Estimated by a model fitted to DFT

crystal & symmetry & case & theory & result \\
\hline
β-Si$_{3}$N$_{4}$ & P6$_{3}$/m & (Ba$_{Si}$–Mg$_{Si}$) defect complex & ML-predicted HSE06 & binding energy (positive means attraction) for Fermi energy at mid-gap -0.75 eV \\
beta-Ga2O3 & C2/m & S on O's site next to W on Ga's site & ML-HSE06 & binding energy (positive means attraction) for S$_{O}$[0] + W$_{Ga}$[+] → (S$_{O}$-W$_{Ga}$)[+] -0.07 eV \\
diamond cubic Si & Fd$\bar{3}$m & (Mo$_{Si}$–P$_{Si}$) defect complex & surrogate HSE06 & binding energy (positive means attraction) for Mo$_{Si}$[0] + P$_{Si}$[+] → (Mo$_{Si}$-P$_{Si}$)[+] 0.5 eV \\
sapphire (Al$_{2}$O$_{3}$) & - & (Ba$_{Al}$–Ti$_{Al}$) defect complex & surrogate HSE06 & binding energy (positive means attraction) for Ba$_{Al}$[−] + Ti$_{Al}$[−] → (Ba$_{Al}$-Ti$_{Al}$)[2−] -0.22 eV \\
2H-MoS$_{2}$ & - & (B$_{Mo}$–Va$_{S}$) defect complex & ML-predicted HSE06 & binding energy (positive means attraction) for Fermi energy at the conduction band edge 0 eV \\
zinc-blende GaP & F$\bar{4}$3m & (Ga$_{P}$–Va$_{P}$) defect complex & estimated HSE06 & binding energy (positive means attraction) for Ga$_{P}$[−] + Va$_{P}$[−] → (Ga$_{P}$-Va$_{P}$)[2−] 0.57 eV \\
α-quartz SiO2 & P3221 & Hf on Si's site next to Se on O's site & ML-estimated HSE06 & binding energy (positive means attraction) for Hf$_{Si}$[0] + Se$_{O}$[+] → (Hf$_{Si}$-Se$_{O}$)[+] 0.7 eV \\
HfZrO4 & Pc & Al on Zr's site next to P on Hf's site, an ordered alloy & ML-predicted HSE06 & binding energy (positive means attraction) for Al$_{Zr}$[+] + P$_{Hf}$[+] → (Al$_{Zr}$-P$_{Hf}$)[2+] 0.61 eV \\
tetragonal SrTiO$_{3}$ & - & (Ag$_{Sr}$–Na$_{Sr}$) defect complex & ML-predicted HSE06 & binding energy (positive means attraction) for Ag$_{Sr}$[0] + Na$_{Sr}$[−] → (Ag$_{Sr}$-Na$_{Sr}$)[−] -0.05 eV \\
HfO2 & Pca21 & Mo on Hf's site next to Si on Hf's site & ML-predicted HSE06 & binding energy (positive means attraction) for Mo$_{Hf}$[+] + Si$_{Hf}$[0] → (Mo$_{Hf}$-Si$_{Hf}$)[+] 0.4 eV \\
alpha-quartz GeO2 & P3121 & La on Ge's site next to Zn on Ge's site & estimated HSE06 & binding energy (positive means attraction) for neutral defects 1.93 eV \\
alpha-SnO & P4/nmm & (Sc$_{Sn}$–Ti$_{Sn}$) defect complex & ML-estimated HSE06 & binding energy (positive means attraction) for Sc$_{Sn}$[+] + Ti$_{Sn}$[0] → (Sc$_{Sn}$-Ti$_{Sn}$)[+] 0.02 eV \\